Estimated by a model fitted to DFT

rutile GeO2 [P42/mnm], Be on the Ge sublattice next to a single H interstitial by ML-predicted HSE06 -> binding energy (positive if they attract) (between neutral defects) 4.11 eV
α-Al2O3, Fe on Al's site next to In on Al's site by ML-HSE06 -> binding energy of the pair in charge state 0 0.07 eV
w-AlN, nearest-neighbor pair of Si replacing a N atom and an As_N substitution by ML-HSE06 -> Fermi-level-dependent binding energy at mid-gap 0.34 eV
Ga2O3, Pd_i in the +2 charge state, β-phase by ML-HSE06 -> kinetic barrier to long-range diffusion 0.91 eV
polar orthorhombic HfO2, Si_Hf-Na_i pair by ML-predicted HSE06 -> binding energy of the neutral pair 1.6 eV
zinc-blende ZnS, nearest-neighbor pair of Sn replacing a Zn atom and a Sb_Zn substitution by surrogate HSE06 -> pair binding energy for a Fermi level at the valence band's top -0.67 eV
hexagonal La2O3 [P-3m1], interstitial Cu atom with interstitial Cl as its nearest neighbour by estimated HSE06 (remark: shallow levels aren't counted) -> +4/+3 thermodynamic level (from VBM) 0.41 eV
4H-SiC, substitutional Cd on the C site next to Y occupying one Si site by ML-HSE06 -> binding energy associated with Cd_C(+2) + Y_Si(0) → Cd_C–Y_Si(+2) 1.76 eV
wurtzite ZnO [P63mc], nearest-neighbor pair of N at an O site and a K atom occupying a Zn site by estimated HSE06 -> binding energy (positive if they attract) (between neutral defects) 1.44 eV
monoclinic ZrO2, C substituting for Zr beside Be at a Zr site by ML-estimated HSE06 -> binding energy when E_F lies at the conduction band's bottom -0.65 eV
bixbyite In2O3, Ca atom occupying an In site next to Zr substituting for In by ML-HSE06 -> binding energy (Fermi level at the host's own trapped hole's level) 0.01 eV
orthorhombic Si2N2O, interstitial P atoms [0] by estimated HSE06 -> energy barrier for diffusion (excluding formation) 0.99 eV
ZrSiO4 [I41/amd], interstitial I diffusion, zircon-type, charge +1 by ML-HSE06 -> kinetic barrier to long-range diffusion 0.33 eV
rock-salt MgO, Cl on O's site next to interstitial Fe by estimated HSE06 (remark: shallow levels aren't counted) -> +3/+2 level, VBM-referenced 2.28 eV
rhombohedral LaAlO3, substitutional Ni on the Al site paired with substitutional Si on the Al site at nearest-neighbour distance by ML-HSE06 -> binding energy (attraction positive) for Ni_Al(+1) + Si_Al(+1) → Ni_Al–Si_Al(+2) 0.04 eV
β-Si3N4, C_N–V_N complex, q = +2 by estimated r2SCAN -> long-range migration barrier 3.91 eV